Estimated by a model fitted to DFT

estimated HSE06 gives an extra K atom between lattice sites and the Zr_Al substitutional defect on neighbouring sites in alpha-Al2O3 (R-3c) a binding energy in the neutral charge state of 1.88 eV.

ML-predicted HSE06 predicts that a Si atom occupying an Y site beside B on the Y site in bixbyite Y2O3 has a fixed-charge binding energy for B_Y(-2) + Si_Y(-1) → B_Y–Si_Y(-3) of 1 eV.

surrogate HSE06 gives the nearest-neighbour configuration of P substituting for Zr and one O atom in an interstitial position in monoclinic ZrO2 a fixed-charge binding energy (q = +1) of 0.47 eV.

ML-estimated HSE06 gives In on Ti's site next to Mg on Ti's site in rutile TiO2 a binding energy when E_F lies at mid-gap of -0.17 eV.

ML-HSE06 predicts that Cl in an interstitial position next to vanadium in an interstitial position in zinc-blende ZnS (F-43m) has an E_bind for Cl_i′ + vanadium_i^× ⇌ (Cl_i–vanadium_i)′ (isolated defects minus complex) of 0.54 eV.

ML-estimated HSE06 gives an extra, interstitial Ga atom beside Ti in place of one Ga atom in β-Ga2O3 (C2/m) a complex binding energy, Ti_Ga(+1) + Ga_i(+3) → Ti_Ga–Ga_i(+4) of -0.92 eV.

ML-estimated HSE06 predicts that the Li_i-N_i complex in bixbyite In2O3 has a reaction energy gain for Li_i(+1) + N_i(0) → Li_i–N_i(+1) of 0.34 eV.

surrogate HSE06 predicts that the Co interstitial as a nearest neighbour of Sr substituting for Hf in monoclinic HfO2 (P21/c) has a pair binding energy (Sr_Hf(0) + Co_i(+3) → Sr_Hf–Co_i(+3)) of 0.46 eV.

ML-predicted HSE06 gives interstitial Ni next to interstitial Si in c-Si a fixed-charge binding energy (q = -1) of 0.84 eV.

ML-HSE06 gives Ge in place of one Ga atom beside As on the Ga site in zinc-blende GaAs a binding energy of the pair in charge state +2 of -0.25 eV.

estimated HSE06 predicts that the Fe_Hf-V_Si complex in hafnon (HfSiO4) has a E_B (neutral) of 0.71 eV.

ML-HSE06 gives a nearest-neighbor pair of substitutional Al on the Si sublattice and Al at a C site in 4H-SiC (P63mc) a binding energy (attraction positive) for Al_C(+1) + Al_Si(-1) → Al_C–Al_Si(0) of 1.03 eV.

surrogate HSE06 gives the first-neighbour pair formed by an interstitial K atom and P substituting for In in zinc-blende InP (F-43m) an association energy for P_In(+2) + K_i(+1) → P_In–K_i(+3) of -0.55 eV.

ML-HSE06 predicts that C on N's site next to interstitial Be in orthorhombic Si2N2O has a binding energy (Fermi level at the valence band's top) of 0.19 eV.

ML-HSE06 gives Ba on the Ga sublattice next to Ba substituting for Ga in In0.5Ga0.5As, with In and Ga in alternate (001) planes (the real alloy is mostly random) a binding energy associated with Ba_Ga(0) + Ba_Ga(0) → Ba_Ga–Ba_Ga(0) of 0.52 eV.

ML-HSE06 predicts that As at a site normally held by Mg directly beside substitutional Ti on the Mg site in rock-salt MgO has a neutral binding energy of 1.29 eV.